Machine-learning estimates for materials that may not exist (not simulated directly):

NaMnInBr3Cl3 (P-1) | ML-DFT-HSE06 | predicted band gap: 3.5 eV
BaFeN (P4/mmm) | ML-DFT-HSE06 | predicted band gap: 0.0 eV
(NO2)8(AsClF5)(AsF6)7 (Amm2) | ML-HSE06+D3 | predicted band gap: 3.9 eV
GaAlAsP (Pmm2) | ML-DFT-HSE06 | predicted band gap: 1.9 eV
RuAsSe (P-1) | ML-DFT-HSE06 | predicted band gap: 1.3 eV
ZnP2 (C2221) | ML-HSEsol | predicted band gap: 1.8 eV
Zn2Sb2O7 (C2/m) | ML-GW (G0W0@r²SCAN) | predicted band gap: 3.5 eV
K2NaEuCl6 (R-3m) | ML-DFT-HSE06 | predicted band gap: 2.4 eV
Pd3ZrO8 (P2/c) | ML-DFT-HSE06 | predicted band gap: 1.9 eV
YCuOSe (P4/nmm) | ML-DFT-HSE06 | predicted band gap: 2.4 eV
Co2Cr5(PO4)6 (P-1) | ML-DFT-HSE06 | predicted band gap: 3.6 eV
SrPdGeO5 (C2/c) | ML-DFT-HSE06 | predicted band gap: 1.5 eV